Estimates from a network trained on simulations for possibly hypothetical materials (not first-principles results):

[ML-HSE06, on the structure from r2SCAN+U] Dy2MoO6 in R-3c: electronic permittivity = 4.6
[ML-r2SCAN meta-GGA] SrAg3GaSe4 in C2/c: electronic permittivity = 7.5
[ML-HSE06 hybrid DFT] spherocobaltite (cobaltous carbonate): electronic permittivity = 3.3
[ML-HSE06 hybrid DFT] Ca4SmO(AsO3)3 in P-42m: electronic permittivity = 3.4
[ML-HSE06 hybrid DFT] Ti4Nb2Te9 in P-3c1: electronic permittivity = 20
[ML-HSE06 hybrid DFT] Na5Pr4Si4O16F in I-4: electronic permittivity = 2.9
[ML-HSE06 hybrid DFT] Ca2CoSi2O7 in P-421m: electronic permittivity = 2.8
[ML-r2SCAN meta-GGA] ordered In0.5Ga0.5Te in P-3m1: electronic permittivity by r2SCAN = 9